Learned estimates of DFT results:

Q: What does ML-r2SCAN + spin-orbit coupling give for Cs3K(TeO3)2 [P-3m1]?
A: The spin-splitting coefficient α for conduction electrons is 0.000 eV Å.

Task: estimate the ML-r2SCAN + spin-orbit coupling result for tetragonal Cu₂BeSnTe₄ [I4̄].
Answer: spin-splitting coefficient α for conduction electrons 0.395 eV Å

Task: estimate the ML-r2SCAN + spin-orbit coupling result for C8H8BrPO4S [P-1].
Answer: spin-splitting coefficient α for conduction electrons 0.000 eV Å

Q: What does ML-r2SCAN + spin-orbit coupling give for orthorhombic Bi₂SrGeO₆ [Pbcn]?
A: The spin-splitting coefficient α for conduction electrons is 0.000 eV Å.